Rough figures, taken from calculations and perturbed at random

compound & symmetry & case & theory & remark & result \\
\hline
HfZrO4 & Pc & nearest-neighbour pair of Ti at a site normally held by Hf and one Al atom in place of a host Zr atom, an ordered alloy & approximate HSE06 & - & binding energy (positive if they attract) (Fermi level at the conduction band's bottom) -0.03 eV \\
c-BN & - & H interstitial immediately neighbouring C on the B sublattice & approximate HSE06 & - & charge-conserving binding energy for C_B(-1) + H_i(-1) → C_B–H_i(-2) 2.04 eV \\
c-Si & - & Sn on Si's site next to interstitial Li & approximate HSE06 & - & binding energy of the neutral pair -0.39 eV \\
α-quartz SiO2 & - & C at a site normally held by Si adjacent to the Si monovacancy & approximate HSE06 & C_Si–v_Si(-4) may not be converged; C_Si–v_Si can rearrange into a lower defect; v_Si(-4) may not be converged & complex binding energy, C_Si(0) + v_Si(-4) → C_Si–v_Si(-4) 1.02 eV \\
alpha-Al2O3 & - & C on Al's site next to Si on Al's site & approximate HSE06 & the host may rearrange around C_Al(-2) & fixed-charge binding energy (q = -1) 1.65 eV \\
bixbyite In2O3 & - & C at a site normally held by O immediately neighbouring the F-on-O substitution & approximate HSE06 & - & charge-conserving binding energy for C_O(+2) + F_O(+1) + 2 e⁻ → C_O–F_O(+1) 0.22 eV \\
4H-SiC & - & interstitial C next to the Ti_Si substitutional defect & approximate HSE06 & - & reaction energy gain for Ti_Si(0) + C_i(-2) → Ti_Si–C_i(-2) 1.85 eV \\
wurtzite GaN & P63mc & one F atom in place of a host N atom and S at a site normally held by N on neighbouring sites & approximate HSE06 & - & binding energy (positive if they attract) (Fermi level at the valence band's top) -0.79 eV \\